Estimates, from a fitted model

compound | ML-estimated unit-cell parameter c [nm]
Cs$_{4}$CuI$_{6}$ (No. 128) | 1.33
Cs2CdS2O6 (R-3m) | 1.51
FeSeF (No. 129) | 0.66
SnNI (No. 166) | 1.72
HoAl$_{2.94}$Ga$_{0.06}$B$_{4}$O$_{12}$ (No. 155) | 0.76
KAs$_{4}$F$_{13}$ (No. 87) | 0.77
Ta2Ga0.99B0.01Cr3 (P63/mmc) | 0.88
HfAg$_{0.71}$Au$_{0.29}$Sb$_{2}$ (No. 129) | 1.13
Ta(FeCu)$_{6}$ (No. 191) | 0.51
Ca$_{3}$Zn$_{2}$Ag$_{2}$As$_{4}$ (No. 164) | 1.07
NdIr$_{1.068}$Co$_{0.712}$As$_{2}$ (No. 139) | 1.02
Ce$_{4}$Sn$_{2}$Cl$_{3}$O$_{7}$ (No. 141) | 1.18
Cu3SeS3I (R3m) | 1.24
Pr26Ru8Se9 (P4/mbm) | 0.80
Sc$_{2}$Pd$_{2}$Pb (No. 127) | 0.344
Ba$_{2}$Mn$_{7}$O$_{14}$ (No. 166) | 1.58
Ga$_{0.85}$Al$_{0.15}$Te (No. 194) | 2.11
Gd$_{3}$Rh$_{29}$Si$_{4}$B$_{10}$ (No. 129) | 0.55
GaN0.99As0.01 (P63mc) | 0.57
La$_{23}$Ti$_{4}$Ru$_{7}$ (No. 186) | 0.75
TlRu$_{3}$O$_{3}$ (No. 176) | 0.56
BaTa$_{12}$B$_{6}$ (No. 166) | 0.82
Sb2Cu (P4/mmm) | 0.66
Eu$_{2}$CdGe$_{2}$S$_{6}$O (No. 113) | 0.68